# Values estimated by a neural network for possibly hypothetical materials

formula; method; unrelaxed work of separation [J/m²]
ML BiOBr/CoSi2(110) interface; ML-r²SCAN+rVV10; 0.29
ML MoTe2/Ni(100) interface; ML-r²SCAN+rVV10; 1.54
ML antimonene/Mg(0001) interface; ML-r²SCAN+rVV10; 0.48
monolayer MoSe2 on NbSe2; ML-r²SCAN+rVV10; 0.32
ML antimonene/Au(111) interface; ML-r²SCAN+rVV10; 0.95
ML SnS2/Ru(11-20) interface; ML-r²SCAN+rVV10; 7.41
ML SnS2/Au(100) interface; ML-r²SCAN+rVV10; 0.76
monolayer phosphorene on Ti(10-11); ML-r²SCAN+rVV10; 6.22
ML SnSe/Pd(100) interface; ML-r²SCAN+rVV10; 2.52
monolayer ZrNCl on NbSe2; ML-r²SCAN+rVV10; 0.23
ML WSi2N4/NbC(100) interface; ML-r²SCAN+rVV10; 0.43
monolayer BiOI on 1T-TaSe2; ML-r²SCAN+rVV10; 0.24
ML HfS2/RuAl(110) interface; ML-r²SCAN+rVV10; 1.61
ML PdSe2/NbC(100) interface; ML-r²SCAN+rVV10; 1.24
ML WSSe (Se side down)/Ti3C2Cl2 interface; ML-r²SCAN+rVV10; 0.29
ML SnS2/Tl(10-10) interface; ML-r²SCAN+rVV10; 0.54
ML ZrS2/TiSe2 interface; ML-r²SCAN+rVV10; 0.26
ML ZrSe2/Ti(0001) interface; ML-r²SCAN+rVV10; 2.65
ML α-In2Se3 (octahedral In down)/ZrN(100) interface; ML-r²SCAN+rVV10; 2.04
ML ZrS2/Td-WTe2 interface; ML-r²SCAN+rVV10; 0.27
ML WS2/Ag(110) interface; ML-r²SCAN+rVV10; 0.70
ML BiOBr/IrO2(110) interface; ML-r²SCAN+rVV10; 0.74
ML GaSe/Sb(01-12) interface; ML-r²SCAN+rVV10; 0.29
ML PbI2/Zn(10-10) interface; ML-r²SCAN+rVV10; 0.25